Properties predicted by machine learning for possibly hypothetical materials (not calculations)

* Ba3TiO5 in No. 130, vacancy-mediated barium self-diffusion, ion charge: 3, path: the easiest: ML-r2SCAN on a learned potential's paths migration barrier 1.3 eV
* BaLaY3Si3O13 in P-1, Y migration by the interstitial mechanism, charge: 2, path: the easiest: ML-HSE06 on a learned potential's paths migration barrier 1.7 eV
* Gd3Y3WO12 in No. 8, vacancy-mediated yttrium self-diffusion, ion charge: 3, path: the easiest: ML-r2SCAN on a learned potential's paths migration barrier 2.5 eV
* Sr2Rh3O9 in No. 197, vacancy-mediated oxygen self-diffusion, path: the easiest: ML-r2SCAN on a learned potential's paths migration barrier 0.9 eV
* Bi2OS2 in No. 129, vacancy-mediated oxygen self-diffusion, ion charge: -2, path: the easiest: ML-HSE06 on a learned potential's paths migration barrier 0.4 eV
* Au3Sc in Pm-3m, Au migration by the interstitial mechanism, path: the easiest: ML-r2SCAN on a learned potential's paths migration barrier 0.1 eV
* Rb in P63/mmc, Rb migration by the vacancy mechanism, path: the easiest: ML-r2SCAN+rVV10 on a learned potential's paths migration barrier 0.3 eV
* C6H5NO5S in No. 2, vacancy-mediated sulfur self-diffusion, ion charge: 2, path: the easiest: ML-r2SCAN on a learned potential's paths migration barrier 1.7 eV
* Cr2SiO4 in No. 62, vacancy-mediated chromium self-diffusion, ion charge: 2, path: the easiest: ML-HSE06 on a learned potential's paths migration barrier 1.4 eV
* InScO3 in Pnma, O migration by the vacancy mechanism, charge: -2, path: the easiest: ML-HSE06 on a learned potential's paths migration barrier 0.6 eV
* AgNiPaO4 in Imma, Ag migration by the interstitial mechanism, charge: 1, path: the easiest: ML-r2SCAN+U on a learned potential's paths migration barrier 0.1 eV
* Sr2CuGeSi2 in No. 69, germanium diffusing interstitially, path: the easiest: ML-r2SCAN on a learned potential's paths migration barrier 0.7 eV
* Sn(OH)I in No. 143, iodine diffusing interstitially, ion charge: 2, path: the easiest: ML-r2SCAN on a learned potential's paths migration barrier 0.3 eV
* Tl2BiInS4 in No. 12, vacancy-mediated sulfur self-diffusion, ion charge: -2, path: the easiest: ML-HSE06 on a learned potential's paths migration barrier 0.8 eV
* MnOCl in No. 2, vacancy-mediated oxygen self-diffusion, ion charge: -2, path: the easiest: ML-HSE06 on a learned potential's paths migration barrier 1.0 eV
* Ga3S4 in No. 227, vacancy-mediated sulfur self-diffusion, path: the easiest: ML-r2SCAN on a learned potential's paths migration barrier 1.0 eV
* Al2GaSnIrS4 in No. 8, vacancy-mediated tin self-diffusion, ion charge: 2, path: the easiest: ML-r2SCAN+rVV10 on a learned potential's paths migration barrier 1.4 eV
* SiAs2S4 in No. 166, vacancy-mediated silicon self-diffusion, ion charge: 2, path: the easiest: ML-HSE06 on a learned potential's paths migration barrier 1.2 eV
* Ba3W2O9 in C2/c, Ba migration by the vacancy mechanism, charge: 2, path: the easiest: ML-r2SCAN on a learned potential's paths migration barrier 1.0 eV
* Cs2TlIrF6 in Fm-3m, F migration by the vacancy mechanism, charge: -1, path: the easiest: ML-HSE06 on a learned potential's paths migration barrier 0.6 eV
* Ca2Sn in No. 225, calcium diffusing interstitially, ion charge: 2, path: the easiest: ML-HSE06 on a learned potential's paths migration barrier 0.6 eV
* BaCu2Se2 in No. 164, selenium diffusing interstitially, path: the easiest: ML-r2SCAN+rVV10 on a learned potential's paths migration barrier 0.4 eV
* MgCdP2O7 in No. 5, vacancy-mediated cadmium self-diffusion, ion charge: 2, path: the easiest: ML-r2SCAN on a learned potential's paths migration barrier 1.4 eV
* CdZnS2 in No. 115, cadmium diffusing interstitially, ion charge: 2, path: the easiest: ML-HSE06 on a learned potential's paths migration barrier 0.5 eV
* GaS in No. 58, vacancy-mediated sulfur self-diffusion, ion charge: -2, path: the easiest: ML-r2SCAN on a learned potential's paths migration barrier 1.0 eV
* ScZr2SnC in No. 123, zirconium diffusing interstitially, path: the easiest: ML-r2SCAN on a learned potential's paths migration barrier 0.8 eV
* RaZn3HgTe6 in No. 42, vacancy-mediated zinc self-diffusion, ion charge: 1, path: the easiest: ML-r2SCAN on a learned potential's paths migration barrier 1.1 eV
* Gd2H4Se in No. 166, vacancy-mediated hydrogen self-diffusion, ion charge: 1, path: the easiest: ML-HSE06 on a learned potential's paths migration barrier 0.8 eV
* Cu2HgYTe4 in No. 121, copper diffusing interstitially, path: the easiest: ML-r2SCAN+rVV10 on a learned potential's paths migration barrier 0.2 eV
* MgIrF6 in R-3, F migration by the vacancy mechanism, charge: -1, path: the easiest: ML-HSE06 on a learned potential's paths migration barrier 0.8 eV
* Pd3V2Se8 in No. 55, palladium diffusing interstitially, ion charge: 2, path: the easiest: ML-HSE06 on a learned potential's paths migration barrier 0.6 eV
* LaReO4(CO3) in No. 29, oxygen diffusing interstitially, path: the easiest: ML-r2SCAN on a learned potential's paths migration barrier 0.8 eV